crystal; space group; theory; mean electron mass [m_e]
rhombohedral Ca3As4O12F2; R-3m; ML-r2SCAN; 0.5
trigonal Pr2O3; P-3m1; ML-r2SCAN; 0.9
orthorhombic Be3Zr2O7; Cmc2_1; ML-r2SCAN; 2.6
triclinic BaTmCo4O7; P1; ML-r²SCAN+U; 14
triclinic SrCa2Mo2O10; P1; ML-r2SCAN; 10
orthorhombic GdBiCr2O8; Imm2; ML-r2SCAN; 3
triclinic Zn2Ga2O5; P-1; ML-r2SCAN; 0.26
orthorhombic NaLi3Cr4F12; Fdd2; ML-r²SCAN+U; 8
orthorhombic Zr2(O3)(SeO4); Pmn2_1; ML-r²SCAN+U; 1.3
triclinic MnIn4Ga4SnSe14; P-1; ML-r²SCAN+rVV10; 0.4
monoclinic YTl3Cd3Ir3F21; C2; ML-r2SCAN; 1.2
orthorhombic SrHfSe3; Pmc2_1; ML-r2SCAN; 0.5